Task: estimate the ML-DD-RSH-CAM result for Br on the Te site in InSiTe [R3̄m, no. 166] (remark: further charges may be stable).
Answer: donor level (0/1+) above Ev 0.92 eV

Task: estimate the ML-r²SCAN with HSE06 band edges result for Al on Ga's site in Ga3AlSb4 [I-42m] (in the growth that favours it most) (remark: further charges may be stable).
Answer: formation energy for EF in the middle of the band gap 0.02 eV

Task: estimate the ML-r2SCAN meta-GGA result for a pair of Ge_Zn and Zn_Ge antisite defects in perovskite ZnGeO₃ [Pnma, no. 62] (charge: 0).
Answer: energy required to interchange two atoms on nearby lattice sites 1.17 eV

Q: What does ML-r²SCAN+rVV10 with HSE06 band edges give for PrScO₃(001) contacted by TbHg(110) (remark: this method failed a lab check; 4f levels left out)?
A: The barrier height ΦBn is 1.84 eV.

Q: What does ML-HSE06+SOC give for a Si₀.₅₉₃₇₅Ge₀.₂₈₁₂₅Sn₀.₁₂₅/Si₀.₄₆₈₇₅Ge₀.₅₃₁₂₅ heterostructure on a (001) Si₀.₇₅Ge₀.₂₅ substrate (remark: this method failed a lab check)?
A: The conduction band offset of the second layer with respect to the first layer is 0.11 eV.

Q: What does ML-HSE06 hybrid DFT give for a Mg-site vacancy in MgSe₂O₅ [Pbcn, no. 60] (remark: further charges may be stable)?
A: The acceptor level (1-/0) above Ev is 0.45 eV.

Q: What does ML-r²SCAN+rVV10 give for C₄H₈F₄MoN₂O₄Zn [P3₁21, no. 152]?
A: The bulk modulus K is 24.8 GPa.

Task: estimate the ML-PBEsol+U result for Ti6Sn7O26 [P21/c] (remark: without LO-TO splitting).
Answer: highest-frequency Γ mode without LO–TO splitting 807 1/cm

Q: What does ML-r2SCAN meta-GGA give for K₃Zn₆Sn₃IrRh₂Se₁₈ [P1̄, no. 2]?
A: The me* is 0.88 m_e.

Task: estimate the ML-r²SCAN+rVV10 result for the MnSe₂ bilayer (remark: this method failed a lab check).
Answer: W_sep 0.316 J/m^2

Q: What does ML-r2SCAN meta-GGA give for Zr₃Au/HfO₂ (remark: a learned potential made the glass; this method failed a lab check)?
A: The effective work function of the metal on the dielectric is 3.52 eV.

Task: estimate the ML-r2SCAN meta-GGA result for a dilute Se impurity in fcc Cu.
Answer: solution energy E_sol (elemental solute reference) 0.71 eV